Formula, Symmetry, Case, Method, Remark, Result
Hf4SiC2, Cmcm, (010) surface plane, ML-r2SCAN, -, work function 4.49 eV
PuPa2Rb3O9, P-3m1, -, ML-r2SCAN, -, bulk modulus K 127 GPa
Ga2Ge, Amm2, (100) surface plane, ML-r2SCAN, -, work function 4.36 eV
Co4Nb4Sc, C2/m, (31-2) surface plane, ML-r2SCAN, -, work function 4.24 eV
Be3Cd4Ge3O12Te, P-43n, -, ML-r2SCAN, without LO-TO splitting, highest optical phonon frequency at Γ 893 cm-1
antimonene monolayer contacted by CoSi2(110), -, -, ML-r2SCAN+rVV10, -, unrelaxed work of adhesion 1.36 J/m^2
TiAg4S4, I-42m, -, ML-r2SCAN, -, "isotropic average of the lattice thermal conductivity tensor at room temperature without isotopic disorder (phonon Boltzmann equation, r2SCAN meta-GGA) 0.46 W/mK"
HfGe11N16, Pm, "N–Ge antisite pair, charge: 0", ML-r2SCAN, -, formation energy of a pair of neighbouring anti-site defects 8.45 eV
NaSF5, Pnma, (011) surface, ML-r2SCAN, -, ionization potential 7.73 eV
AlZn6CuSr2, R-3m, (10-14) surface plane, ML-r2SCAN, -, γ_surf 0.92 J/m^2
P-4m2 Si3Ge(112) [diamond structure (110)]/P-31m BaSb2O6(10-11) interface, -, -, ML-r2SCAN+rVV10, this method failed a lab check, W_sep 1.96 J/m^2
Ta9Si4B3, P2, -, ML-PBEsol, -, shear modulus of elasticity 150 GPa